amorphous Al$_{0.83}$Sc$_{0.17}$O$_{0.502}$N$_{0.665}$ by ML-r2SCAN+rVV10 (remark: a learned potential made the glass) -> density 3.20 g cm⁻³
amorphous Si53Ir26Ta21 oxide by ML-r2SCAN+rVV10 (remark: a learned potential made the glass) -> density 4.71 g cm⁻³
amorphous Fe$_{47}$Zr$_{27}$Ni$_{19}$Ti$_{7}$ (at.%) by ML-r2SCAN (remark: a learned potential made the glass) -> density 7.32 g cm⁻³
amorphous Sn73P16Sr11 oxide by ML-r2SCAN+rVV10 (remark: a learned potential made the glass) -> density 5.63 g cm⁻³
amorphous (B$_{2}$O$_{3}$)$_{0.258}$(SiO$_{2}$)$_{0.403}$(TiO$_{2}$)$_{0.34}$ by ML-r2SCAN+rVV10 (remark: a learned potential made the glass) -> density 2.46 g cm⁻³
amorphous Ti$_{55}$Nb$_{21}$N$_{24}$ (at.%) by ML-r2SCAN (remark: a learned potential made the glass) -> density 5.74 g cm⁻³
amorphous Ta$_{40}$Ni$_{39}$P$_{6}$H$_{15}$ (at.%) by ML-r2SCAN (remark: a learned potential made the glass) -> density 12.67 g cm⁻³
amorphous Si54Sc20Ni14Zn12 oxide by ML-r2SCAN+rVV10 (remark: a learned potential made the glass) -> density 3.15 g cm⁻³